Machine-learning estimates, not calculations

## cubic RhSi(100)/hexagonal Nb3S4(11-20) stack
estimated r²SCAN+rVV10 results
work per unit area to separate the interface into two free surfaces: 1.2 J m-2

## tetragonal CoGa3(001)/PbFCl-type BaHCl(101) stack
estimated r²SCAN+rVV10 results
remark: this method failed a lab check: work of separation
work per unit area to separate the interface into two free surfaces: 1.06 J m-2

## Ir(001)/ZrN(110) stack
estimated r²SCAN+rVV10 results
remark: this method has passed no lab check, and failed one on pairs that react
reversible work per unit area to separate the interface into two free surfaces: 4.78 J m-2

## Pnma TiSi(110) on Fm-3m ThN(111)
estimated r²SCAN+rVV10 results
work per unit area to separate the interface into two free surfaces: 2.52 J m-2

## rock-salt PaAs(100)/NaCl-type HoAs(100) stack
estimated r²SCAN+rVV10 results
work per unit area to separate the interface into two free surfaces: 2 J m-2

## P4/nmm ZrSiS(001) on Pnma SrGd2O4(001)
estimated r²SCAN+rVV10 results
remark: this method failed a lab check: work of separation
work per unit area to separate the interface into two free surfaces: 0.62 J m-2

## trigonal CaO2H2(0001)/rhombohedral Ba2PCl(0001) stack
estimated r²SCAN+rVV10 results
work per unit area to separate the interface into two free surfaces: 0.17 J m-2

## tetragonal Ni3P(110)/rutile RuO2(110) stack
estimated r²SCAN+rVV10 results
work per unit area to separate the interface into two free surfaces: 1.65 J m-2

## cubic Ir(110)/cubic CoAl(110) stack
estimated r²SCAN+rVV10 results
work per unit area to separate the interface into two free surfaces: 5.34 J m-2

## α-Al(111)/orthorhombic Ca2SnO4(010) stack
estimated r²SCAN+rVV10 results
remark: this method failed a lab check: work of separation
work per unit area to separate the interface into two free surfaces: 2.17 J m-2

## hexagonal YCu5(11-21)/hexagonal Co(10-10) stack
estimated r²SCAN+rVV10 results
work per unit area to separate the interface into two free surfaces: 3.3 J m-2

## orthorhombic NbB(010)/orthorhombic YSi(111) stack
estimated r²SCAN+rVV10 results
work per unit area to separate the interface into two free surfaces: 3.39 J m-2

## tetragonal FePd(001)/tetragonal LiOH(001) stack
estimated r²SCAN+rVV10 results
remark: this method failed a lab check: work of separation
work per unit area to separate the interface into two free surfaces: 0.63 J m-2

## orthorhombic Ta3S2(010)/cubic BP(110) stack
estimated r²SCAN+rVV10 results
remark: this method failed a lab check: work of separation
work per unit area to separate the interface into two free surfaces: 1.15 J m-2

## Fm-3m Pd(100) on P63/mmc Ti(10-10)
estimated r²SCAN+rVV10 results
work per unit area to separate the interface into two free surfaces: 5.47 J m-2

## cubic KZnF3(110)/half-Heusler VFeSb(110) stack
estimated r²SCAN+rVV10 results
work per unit area to separate the interface into two free surfaces: 1.34 J m-2

## W(110)/Si2N2O(010) stack
estimated r²SCAN+rVV10 results
remark: this method failed its lab check
reversible work per unit area to separate the interface into two free surfaces: 2.66 J m-2

## I4/mcm Pt3Ge(101) on R-3m HgIn(10-14)
estimated r²SCAN+rVV10 results
work per unit area to separate the interface into two free surfaces: 2.21 J m-2

## tetragonal Ba2SnO4(001)/orthorhombic SiSe2(010) stack
estimated r²SCAN+rVV10 results
work per unit area to separate the interface into two free surfaces: 0.25 J m-2

## Pm-3m Ni3Si(111) on P21/m TiS3(001)
estimated r²SCAN+rVV10 results
remark: this method failed a lab check: work of separation
work per unit area to separate the interface into two free surfaces: 1.21 J m-2

## B2 TiRe(111)/rhombohedral Bi2Te3(0001) stack
estimated r²SCAN+rVV10 results
remark: this method failed a lab check: work of separation
work per unit area to separate the interface into two free surfaces: 2.63 J m-2

## tetragonal Bi2O2Se(112)/cubic Ge(111) stack
estimated r²SCAN+rVV10 results
work per unit area to separate the interface into two free surfaces: 0.99 J m-2

## orthorhombic Ba2ZnBi2(010)/cubic Rb2PtCl6(100) stack
estimated r²SCAN+rVV10 results
work per unit area to separate the interface into two free surfaces: 0.36 J m-2

## Fd-3m CoCr2O4(100) on Pm-3m KMgF3(100)
estimated r²SCAN+rVV10 results
work per unit area to separate the interface into two free surfaces: 1.15 J m-2

## Fm-3m LaTe(100) on P63/mmc GaSe(0001)
estimated r²SCAN+rVV10 results
remark: this method failed a lab check: work of separation
work per unit area to separate the interface into two free surfaces: 0.48 J m-2

## Pm-3m FeCo(110) on P-6m2 WC(11-20)
estimated r²SCAN+rVV10 results
work per unit area to separate the interface into two free surfaces: 4.4 J m-2

## cubic ScB12(110)/orthorhombic Pd3B(001) stack
estimated r²SCAN+rVV10 results
work per unit area to separate the interface into two free surfaces: 3.42 J m-2

## orthorhombic LiC(101)/monoclinic HfSe3(001) stack
estimated r²SCAN+rVV10 results
work per unit area to separate the interface into two free surfaces: 0.37 J m-2

## hexagonal Dy(0001)/orthorhombic Hf3AlN(021) stack
estimated r²SCAN+rVV10 results
work per unit area to separate the interface into two free surfaces: 3.06 J m-2

## cubic YN(100)/rhombohedral KErTe2(10-11) stack
estimated r²SCAN+rVV10 results
work per unit area to separate the interface into two free surfaces: 0.36 J m-2

## trigonal CaCd2P2(10-11)/trigonal La2O2Se(01-11) stack
estimated r²SCAN+rVV10 results
work per unit area to separate the interface into two free surfaces: 1.16 J m-2

## R-3c PrAlO3(0001) on Pnma LaGaO3(110)
estimated r²SCAN+rVV10 results
work per unit area to separate the interface into two free surfaces: 2.86 J m-2